Estimated by a model fitted to DFT

With ML-predicted r2SCAN+rVV10, we obtain for PtCoO2(0001) on top of Pd(100) an ideal work of separation of 4.8 J/m2.
Calculations on Pt3Sn(111) on Ti-ended Ti2GaC(0001) (211 MAX structure) with ML-predicted r2SCAN+rVV10 (remark: this method has passed no lab check, and failed one on pairs that react) yield an ideal work of separation of 5 J/m2.
With ML-predicted r2SCAN+rVV10, we obtain for YAg(100) on top of ZnSb(100) (remark: this method failed a lab check: work of separation) an ideal work of separation of 2.2 J/m2.
Calculations on TaSe3(10-2) on top of Pt2Ge(10-10) with ML-predicted r2SCAN+rVV10 yield an ideal work of separation of 1.3 J/m2.
With ML-predicted r2SCAN+rVV10, we obtain for Fm-3m CaS(100) on F-43m BN(100) an ideal work of separation of 0.8 J/m2.
Calculations on NiGe(101) on top of RbLuSe2(10-14) with ML-predicted r2SCAN+rVV10 (remark: this method failed a lab check: work of separation) yield an ideal work of separation of 0.9 J/m2.
Calculations on Pnma NiSi(111) on Fm-3m SnF3(100) with ML-predicted r2SCAN+rVV10 (remark: this method failed a lab check: work of separation) yield an ideal work of separation of 0.9 J/m2.
With ML-predicted r2SCAN+rVV10, we obtain for Sr4As2O(001) on top of SrS(100) an ideal work of separation of 0.5 J/m2.
Calculations on Zr2Ni(101) on top of AgAlS2(101) with ML-predicted r2SCAN+rVV10 (remark: this method failed a lab check: work of separation) yield an ideal work of separation of 2.6 J/m2.
Calculations on I4/m Nb5Te4(110) on Cmcm Ta3N5(001) with ML-predicted r2SCAN+rVV10 (remark: this method failed a lab check: work of separation) yield an ideal work of separation of 1 J/m2.
With ML-predicted r2SCAN+rVV10, we obtain for I4/mcm Fe2B(001) on I4/m Nb5Se4(100) an ideal work of separation of 2.1 J/m2.
With ML-predicted r2SCAN+rVV10, we obtain for Ca3BiN(100) on top of Ba2ZrO4(001) an ideal work of separation of 0.9 J/m2.
With ML-predicted r2SCAN+rVV10, we obtain for NbAs2(20-1) on top of WN(0001) an ideal work of separation of 3.8 J/m2.
With ML-predicted r2SCAN+rVV10, we obtain for Ta2Si(112) on top of SrMg2Bi2(10-11) (remark: this method failed a lab check: work of separation) an ideal work of separation of 1.8 J/m2.
With ML-predicted r2SCAN+rVV10, we obtain for P-6m2 TaN(10-10) on Fm-3m ThO2(111) (remark: this method failed a lab check: work of separation) an ideal work of separation of 1 J/m2.
With ML-predicted r2SCAN+rVV10, we obtain for perovskite CaSnO3(010) on top of SrTiO3(100) an ideal work of separation of 3 J/m2.
With ML-predicted r2SCAN+rVV10, we obtain for BaSiO3(001) on top of Si(100) an ideal work of separation of 0.8 J/m2.
With ML-predicted r2SCAN+rVV10, we obtain for Fm-3m HfN(100) on I4/mcm Ta2Si(211) an ideal work of separation of 2.8 J/m2.
With ML-predicted r2SCAN+rVV10, we obtain for Sm2O2Te(102) on top of BiI3(01-12) an ideal work of separation of 0.5 J/m2.
With ML-predicted r2SCAN+rVV10, we obtain for P-3m1 SrMg2N2(0001) on P63mc AlN(0001)A an ideal work of separation of 2.4 J/m2.
Calculations on Fm-3m LaBi(100) on Fd-3m LiGa(110) with ML-predicted r2SCAN+rVV10 yield an ideal work of separation of 0.9 J/m2.
Calculations on hexagonal CdS(10-10) on top of AgCd2GaS4(010) with ML-predicted r2SCAN+rVV10 yield an ideal work of separation of 1.1 J/m2.
Calculations on Im-3m Ta(100) on I4/mcm TlInTe2(110) with ML-predicted r2SCAN+rVV10 (remark: this method failed a lab check: work of separation) yield an ideal work of separation of 2.4 J/m2.
With ML-predicted r2SCAN+rVV10, we obtain for Rh(111) on top of Ni3S2(21-31) an ideal work of separation of 2.6 J/m2.
Calculations on In(001) on top of triclinic HfZrO4(101) [baddeleyite (-101)] with ML-predicted r2SCAN+rVV10 (remark: this method failed a lab check: work of separation) yield an ideal work of separation of 0.7 J/m2.
With ML-predicted r2SCAN+rVV10, we obtain for MgCl2(0001) on top of SnSe(100) (Pnma) an ideal work of separation of 0.2 J/m2.
With ML-predicted r2SCAN+rVV10, we obtain for Cu(100) on top of Ba3SiO5(001) (remark: this method failed a lab check: work of separation) an ideal work of separation of 1 J/m2.
Calculations on Bi(0001) on top of YTaO4(−111) with ML-predicted r2SCAN+rVV10 (remark: this method failed a lab check: a work of adhesion's change between two substrates) yield an ideal work of separation of 0.3 J/m2.
Calculations on Y(0001) on top of C49-structured TiSi2(001) with ML-predicted r2SCAN+rVV10 (remark: this method has passed no lab check, and failed one on pairs that react) yield an ideal work of separation of 3 J/m2.
With ML-predicted r2SCAN+rVV10, we obtain for TaB2(10-12) on top of NiSi(111) an ideal work of separation of 4 J/m2.
Calculations on ScS(100) on top of Rb3AuO(110) with ML-predicted r2SCAN+rVV10 (remark: this method failed a lab check: work of separation) yield an ideal work of separation of 0.8 J/m2.
Calculations on CuS2(110) on top of NdScO3(100) with ML-predicted r2SCAN+rVV10 (remark: this method failed a lab check: work of separation) yield an ideal work of separation of 1.3 J/m2.